Crystal & Symmetry & Theory & Result \\
\hline
orthorhombic MgThSe$_{3}$(010) & Cmcm & ML-r2SCAN meta-GGA & surface energy per unit area 0.53 J/m2 \\
trigonal Mo$_{3}$ZnSi$_{5}$ & P3$_{2}$21 & ML-r2SCAN meta-GGA & ΔH$_{f}$ -0.36 eV per atom \\